Crystal & Space group & Case & Theory & VBM depth below vacuum [eV] \\
\hline
(001)-oriented cadmium indium sulfide surface & Pnma, orthorhombic & - & ML-r2SCAN+rVV10 & 6.56 \\
(110)-oriented BiAgOSe surface & P4/nmm, tetragonal & - & ML-DFT (r2SCAN) & 4.77 \\
MgC2O4 & P21/c & (100) surface & ML-DFT (r2SCAN) & 7.60 \\
RaMg(SeO3)2 & P21/c & (012) surface & ML-r2SCAN+rVV10 & 6.11 \\
(110)-oriented ZnGeAsP surface & Cc, monoclinic & - & ML-DFT (r2SCAN) & 5.17 \\
(100)-oriented Cd$_{3}$Na$_{4}$Rb$_{2}$Te$_{6}$ surface & P2$_{1}$/c, monoclinic & - & ML-DFT (r2SCAN) & 3.87 \\
(110)-oriented MoNi$_{4}$Ti$_{2}$Gd$_{2}$O$_{13}$ surface & P222$_{1}$, orthorhombic & - & ML-DFT (r2SCAN) & 4.15 \\
(01$\bar{1}$2)-oriented MnCuO$_{2}$ surface & P3$_{1}$21, trigonal & - & ML-DFT (r2SCAN) & 4.67 \\
(100)-oriented Bi$_{2}$Ca$_{2}$O$_{5}$ surface & P2$_{1}$/c, monoclinic & - & ML-r2SCAN+rVV10 & 5.01 \\
(0001)-oriented Cs$_{4}$GeSe$_{4}$ surface & P6$_{3}$mc, hexagonal & - & ML-r2SCAN+rVV10 & 3.44 \\
(001)-oriented Zn$_{2}$Ba$_{3}$O$_{5}$ surface & P2$_{1}$/c, monoclinic & - & ML-r2SCAN+U+rVV10 & 3.73 \\
(010)-oriented NbK$_{3}$Te$_{2}$S$_{2}$ surface & Pnma, orthorhombic & - & ML-r2SCAN+rVV10 & 4.29 \\
(111)-oriented Na$_{6}$O$_{5}$PCl surface & F$\bar{4}$3m, cubic & - & ML-DFT (r2SCAN) & 4.17 \\
(11$\bar{1}$)-oriented InCd$_{3}$CuS$_{5}$ surface & P1, triclinic & - & ML-DFT (r2SCAN) & 5.45 \\
Ba2HgS5 & Pnma & (100) surface & ML-r2SCAN+rVV10 & 4.83 \\
(0001)-oriented Ru$_{2}$ZnSr$_{3}$O$_{9}$ surface & P$\bar{3}$m1, trigonal & - & ML-r2SCAN+rVV10 & 4.52 \\